Compound  Symmetry  Method  Conduction-band density-of-states effective mass [mₑ]
UBr3F  #12  ML-r2SCAN+rVV10  9
BaBAu2F11  #2  ML-DFT (r2SCAN)  15
Li3Cr3La3Sr6O20  #8  ML-DFT (r2SCAN)  8
Sr4Sb2Se  Pbam  ML-r2SCAN+rVV10  0.4
WNiSrO5  #164  ML-r2SCAN+U  4
C17H15ClOS  #4  ML-r2SCAN+rVV10  6
Cs2GeAs2S6  #148  ML-r2SCAN+rVV10  1.5
Sc2BaTe4  #62  ML-r2SCAN+rVV10  0.7